Task: estimate the ML-r2SCAN+U result for La₂Ag₃Sn₆BiF₂₄ (P1̄).
Answer: hole mass 8.0 m_0

Task: estimate the ML-r2SCAN+rVV10 result for α-GaGeTe.
Answer: hole mass 0.232 m_0

Task: estimate the ML-r2SCAN+rVV10 result for RaBa(O₂)₂ (P2₁/m).
Answer: hole mass 2.90 m_0

Q: What does ML-r2SCAN give for La₂MgNbO₆ (P2₁/c)?
A: The hole mass is 6.5 m_0.

Q: What does ML-r2SCAN+rVV10 give for MoF6 (Im-3m)?
A: The hole mass is 12.0 m_0.

Q: What does ML-r2SCAN give for InGa3O6 (P-3m1)?
A: The hole mass is 3.5 m_0.

Q: What does ML-r2SCAN+U give for BaCrMo₂O₈ (C2/m)?
A: The hole mass is 9.1 m_0.

Q: What does ML-r2SCAN+rVV10 give for C₃H₈O₆P₂Ag (P2₁/c)?
A: The hole mass is 6.8 m_0.

Task: estimate the ML-r2SCAN result for NASICON-type RbZr₂(PO₄)₃.
Answer: hole mass 3.09 m_0

Q: What does ML-r2SCAN give for Y₂In₄O₉ (P3̄c1)?
A: The hole mass is 3.3 m_0.

Task: estimate the ML-r2SCAN result for Sr₂BrIF₂ (P4mm).
Answer: hole mass 1.70 m_0

Task: estimate the ML-r2SCAN+rVV10 result for C₁₂H₁₂CdO₆ (C2/c).
Answer: hole mass 6.6 m_0

Q: What does ML-HSE06 with spin-orbit coupling where it matters, averaged at 300 K, over all directions give for LiBe₇N₅ (Pm)?
A: The HSE06 mean hole effective mass m_h* is 1.24 m_0.

Q: What does ML-r2SCAN+U give for RbWO(P₂O₇) (P2₁/c)?
A: The hole mass is 10.7 m_0.

Task: estimate the ML-r2SCAN+U+rVV10 result for Ag₅FeO₁₂ (C2/m).
Answer: hole mass 3.9 m_0

Q: What does ML-r2SCAN+rVV10 give for Rb₂Ca₃Si₄Te₄O₂₄ (P1̄)?
A: The hole mass is 10.2 m_0.

Task: estimate the ML-r2SCAN+rVV10 result for K2MgGeSe4 (I-42m).
Answer: hole mass 1.25 m_0

Q: What does ML-r2SCAN+U give for Sn(NO₃)₂ (Pa3̄)?
A: The hole mass is 4.9 m_0.

Task: estimate the ML-r2SCAN+rVV10 result for GeLa₂Te₄ (Pbam).
Answer: hole mass 0.69 m_0

Q: What does ML-r2SCAN give for CaYF5 (C2/c)?
A: The hole mass is 5.7 m_0.

Q: What does ML-r2SCAN+rVV10 give for Cs₂₀S₃I₄Br₄O₃ (Cmm2)?
A: The hole mass is 7.8 m_0.

Task: estimate the ML-r2SCAN+U result for AcPaHfO₆ (P3̄1c).
Answer: hole mass 2.20 m_0

Q: What does ML-r2SCAN+rVV10 give for Rb2BeSiSe4 (Fddd)?
A: The hole mass is 1.37 m_0.

Q: What does ML-r2SCAN+rVV10 give for (Si₃H₅ON₂)(NO₃) (Cc)?
A: The hole mass is 5.0 m_0.

Q: What does ML-r2SCAN+rVV10 give for C4H6PdO6 (P21/c)?
A: The hole mass is 6.1 m_0.

Task: estimate the ML-r2SCAN result for Zn₃PbO₄ (C2/m).
Answer: hole mass 1.46 m_0

Task: estimate the ML-r2SCAN result for KCeYPbO₆ (C2/c).
Answer: hole mass 3.7 m_0

Task: estimate the ML-r2SCAN+rVV10 result for CsMgScSe3 (Cmcm).
Answer: hole mass 0.80 m_0

Q: What does ML-r2SCAN+rVV10 give for K₂C₂S₇ (C2/c)?
A: The hole mass is 3.6 m_0.

Task: estimate the ML-HSE06 with spin-orbit coupling where it matters, averaged at 300 K, over all directions result for CuAl₃S₂Se₂ (Pmc2₁) (carriers: holes).
Answer: HSE06 mean hole effective mass m_h* 1.16 m_0

Task: estimate the ML-r2SCAN+rVV10 result for C21H14N2O (P21).
Answer: hole mass 7.8 m_0

Task: estimate the ML-r2SCAN result for K₈Ta₇MoO₂₃N (P4mm).
Answer: hole mass 1.86 m_0